## SiO₂(0001) (quartz structure)/Zn(0001) interface
ML-r2SCAN+rVV10 with HSE06 band edges results
electron Schottky barrier: 2.30 eV

## Al(111) on SrMoO4(112) (scheelite structure)
ML-r2SCAN+rVV10 with HSE06 band edges results
electron Schottky barrier: 0.62 eV